Estimated by a model fitted to DFT

surrogate DFT-HSE06 predicts that the complex formed by the F vacancy and an interstitial N atom in fluorite calcium fluoride has a binding energy (positive if they attract) (v_F(+1) + N_i(0) → v_F–N_i(+1)) of 0.65 eV.
estimated DFT-HSE06 predicts that the complex formed by a Ti dopant on a Ga site and an interstitial Cr atom in wurtzite gallium nitride (P63mc) has a binding energy (positive if they attract) (between neutral defects) of 0.84 eV.
surrogate DFT-HSE06 gives the complex formed by a Cl dopant on an O site and a Si dopant on an O site in sapphire (alumina) (remark: shallow levels aren't counted) a transition level above valence band (+5/+3) of 1.98 eV.
estimated DFT-HSE06 predicts that the complex formed by a Sc dopant on a Ce site and an interstitial H atom in ceria (CeO2) (Fm-3m) (remark: shallow levels aren't counted) has a transition level above valence band (+1/0) of 0.68 eV.
ML-predicted DFT-r2SCAN gives F migration by the vacancy mechanism in SiC (F-43m) (3C, on C's site, paired with a vacancy of C, charge +1) a migration barrier of 4.33 eV.
ML-estimated DFT-HSE06 predicts that Mo interstitial migration in GeO2 (germanium dioxide) (P3121) (α-quartz, net charge 0) has a migration barrier of 1.46 eV.
estimated DFT-HSE06 predicts that the complex formed by a C dopant on an O site and a Se dopant on an O site in sinoite (disilicon dinitride oxide) (remark: shallow levels aren't counted) has a transition level above valence band (+2/+1) of 0.63 eV.
ML-DFT-HSE06 gives Si on Ge's site next to interstitial Co in diamond-cubic Ge (Fd-3m) a binding energy (positive if they attract) (between neutral defects) of 0.04 eV.
surrogate DFT-HSE06 gives Be on Sc's site next to Zr on Sc's site in cubic Sc2O3 (Ia-3) a binding energy (positive if they attract) (between neutral defects) of 4.63 eV.
ML-estimated DFT-HSE06 predicts that the complex formed by a Mg dopant on a Be site and an interstitial Ni atom in alpha-beryllium oxide has a binding energy (positive if they attract) (between neutral defects) of 0.46 eV.
surrogate DFT-HSE06 gives P on O's site next to interstitial H in alpha-quartz SiO2 (P3221) a binding energy (positive if they attract) (between neutral defects) of 4.7 eV.
ML-predicted DFT-HSE06 gives the complex formed by a Ge dopant on an In site and a P dopant on an O site in InGaZnO4 (IGZO) (P2/m) (an ordered alloy) a binding energy (positive if they attract) (Fermi level at the valence band's top) of -1.13 eV.